These calculated values have been blurred a little, so none is exact

| crystal | space group | case | functional | remark | result |
|---|---|---|---|---|---|
| monoclinic HfO2 | P21/c | nearest-neighbour pair of one C atom in place of a host O atom and Y occupying one Hf site | approximate HSE06 | - | binding energy with the Fermi level at mid-gap 1.09 eV |
| GaN | P63mc | migration of interstitial Ti, wurtzite, charge +2, unpaired electrons: 2 | approximate r2SCAN | If the spin changes on the way, to 0 unpaired electrons, the barrier in r2SCAN could be as low as 1.26 eV; If the spin changes on the way, to 0 unpaired electrons, the barrier in HSE06 could be as low as 1.52 eV | kinetic barrier to long-range diffusion (within the (0 0 1) plane) 1.26 eV |
| α-Al2O3 | - | F_O-Zr_Al complex | approximate HSE06 | - | binding energy for E_F pinned at mid-gap -0.23 eV |
| β-Ga2O3 | - | nearest-neighbour pair of Li at an interstitial site and Ca at a site normally held by Ga | approximate HSE06 | - | E(+1/0) − E_VBM 0.2 eV |
| zircon-type HfSiO4 | - | V_Hf-V_O pair | approximate HSE06 | the host may rearrange around v_Hf–v_O(+2) | transition level above valence band (+2/0) 1.41 eV |
| Si-I | - | Fe at an interstitial site directly beside the Zn_Si substitutional defect | approximate HSE06 | - | transition level above valence band (0/-1) 0.51 eV |
| alpha-quartz SiO2 | P3221 | S_O substitutional defect adjacent to C on the O sublattice | approximate HSE06 | the host may rearrange around C_O–S_O(+2) | charge-conserving binding energy for C_O(+2) + S_O(0) → C_O–S_O(+2) 2.05 eV |
| tungstenite (WS2) | P63/mmc | vacant W site beside Mo in place of one W atom | approximate HSE06 | - | fixed-charge binding energy (q = 0) -0.29 eV |
| monoclinic ZrO2 | P21/c | one La atom in place of a host Zr atom in the first coordination shell of Mg on the Zr sublattice | approximate HSE06 | the host may rearrange around La_Zr–Mg_Zr(0) | binding energy (positive if they attract) (La_Zr(0) + Mg_Zr(0) → La_Zr–Mg_Zr(0)) 1.42 eV |
| AlN | - | interstitial Au in the +1 charge state, wurtzite | approximate HSE06 | - | long-range migration barrier (within the (0 0 1) plane) 1.37 eV |
| 4H-SiC | - | C_Si-P_Si pair | approximate HSE06 | - | binding energy with pair and constituents neutral -0.21 eV |
| Ge-I | - | Si_Ge-H_i complex | approximate HSE06 | - | binding energy in the neutral charge state -0.48 eV |